Estimates from a network trained on simulations for real and hypothetical materials (not simulated directly):

We ran ML-r2SCAN on Cs2NaNpO4 (P2/m, no. 10) and found that its valence-band separation Ev1 − Ev2 within the VBM spin channel is 0.42 eV.
When Zn3SV2(PO4)6 (P1) is calculated with ML-r²SCAN+U, the valence-band separation Ev1 − Ev2 within the VBM spin channel is 0.08 eV.
We ran ML-r²SCAN+U on InZnNiF6 (Pm) and found that its valence-band separation Ev1 − Ev2 within the VBM spin channel is 0.60 eV.
When Li3UI2Cl6 (C2/m, no. 12) is calculated with ML-r²SCAN+U, the valence-band separation Ev1 − Ev2 within the VBM spin channel is 0.07 eV.
We ran ML-r2SCAN on Cs2NaPuF6 (Fm-3m, no. 225) and found that its valence-band separation Ev1 − Ev2 within the VBM spin channel is 0.01 eV.
When Fe2RhBO6 (P21/c) is calculated with ML-r²SCAN+U, the valence-band separation Ev1 − Ev2 within the VBM spin channel is 0.00 eV.
We ran ML-r²SCAN+U on Co20Cl9O22F9 (P2/c, no. 13) and found that its valence-band separation Ev1 − Ev2 within the VBM spin channel is 0.01 eV.
We ran ML-r²SCAN+U on MnInMoF6 (C2, no. 5) and found that its valence-band separation Ev1 − Ev2 within the VBM spin channel is 0.23 eV.
When CoAt3WCl9 (I4/mcm) is calculated with ML-r²SCAN+U+rVV10, the valence-band separation Ev1 − Ev2 within the VBM spin channel is 0.02 eV.
We ran ML-r²SCAN+rVV10 on C12H28Cl2CuF4O10 (P-1, no. 2) and found that its valence-band separation Ev1 − Ev2 within the VBM spin channel is 0.73 eV.
We ran ML-r²SCAN+U on Cu3(LuO3)2 (Pnnm) and found that its valence-band separation Ev1 − Ev2 within the VBM spin channel is 0.00 eV.
We ran ML-r²SCAN+U on Mg2Fe4NiO10 (C2/m, no. 12) and found that its valence-band separation Ev1 − Ev2 within the VBM spin channel is 0.13 eV.
When CdNi2Ag3F18 (R3) is calculated with ML-r2SCAN, the valence-band separation Ev1 − Ev2 within the VBM spin channel is 0.03 eV.
We ran ML-r²SCAN+U on Ba2LaFe2O6F (P4/nmm, no. 129) and found that its valence-band separation Ev1 − Ev2 within the VBM spin channel is 0.00 eV.
When CaV2(PO4)3 (C2, no. 5) is calculated with ML-r²SCAN+U, the valence-band separation Ev1 − Ev2 within the VBM spin channel is 0.04 eV.
We ran ML-r²SCAN+U on CuMn2AlO6 (C2/c, no. 15) and found that its valence-band separation Ev1 − Ev2 within the VBM spin channel is 0.04 eV.
We ran ML-r2SCAN on Rb4NpPo3O8 (R-3m, no. 166) and found that its valence-band separation Ev1 − Ev2 within the VBM spin channel is 0.04 eV.
We ran ML-r²SCAN+rVV10 on LiCa2US5 (Cmc2_1, no. 36) and found that its valence-band separation Ev1 − Ev2 within the VBM spin channel is 0.05 eV.
We ran ML-r²SCAN+U on Co10Sr11F9 (P1, no. 1) and found that its valence-band separation Ev1 − Ev2 within the VBM spin channel is 0.06 eV.
When GdSc3V4Te4O24 (P-31c, no. 163) is calculated with ML-r²SCAN+U, the valence-band separation Ev1 − Ev2 within the VBM spin channel is 0.01 eV.
When Rb2PuO2Cl4 (C2/m, no. 12) is calculated with ML-r²SCAN+rVV10, the valence-band separation Ev1 − Ev2 within the VBM spin channel is 0.38 eV.
When K3Be3V2P2O16 (P-1, no. 2) is calculated with ML-r2SCAN, the valence-band separation Ev1 − Ev2 within the VBM spin channel is 0.08 eV.
When K2UI4Cl2 (C2/m, no. 12) is calculated with ML-r²SCAN+U, the valence-band separation Ev1 − Ev2 within the VBM spin channel is 0.09 eV.
When PbFeF5 (I4/m, no. 87) is calculated with ML-r²SCAN+U, the valence-band separation Ev1 − Ev2 within the VBM spin channel is 0.19 eV.
We ran ML-r²SCAN+rVV10 on Zr8H10N4MnO6 (P2_1/c, no. 14) and found that its valence-band separation Ev1 − Ev2 within the VBM spin channel is 0.02 eV.
When Ra5Ru2O10 (C222_1, no. 20) is calculated with ML-r2SCAN, the valence-band separation Ev1 − Ev2 within the VBM spin channel is 0.00 eV.
We ran ML-r2SCAN on RbNpSbO6 (Imma) and found that its valence-band separation Ev1 − Ev2 within the VBM spin channel is 0.15 eV.
We ran ML-r2SCAN on K4NpS5 (Cm, no. 8) and found that its valence-band separation Ev1 − Ev2 within the VBM spin channel is 0.08 eV.
We ran ML-r2SCAN on InPu(CO3)2 (C2/c) and found that its valence-band separation Ev1 − Ev2 within the VBM spin channel is 0.00 eV.
When TlNiP3S9 (R3, no. 146) is calculated with ML-r²SCAN+U, the valence-band separation Ev1 − Ev2 within the VBM spin channel is 0.03 eV.
When MgMnSiSn2F14 (R-3) is calculated with ML-r²SCAN+U, the valence-band separation Ev1 − Ev2 within the VBM spin channel is 0.03 eV.
We ran ML-r²SCAN+U on Sr2CoTeO6 (P-1, no. 2) and found that its valence-band separation Ev1 − Ev2 within the VBM spin channel is 0.06 eV.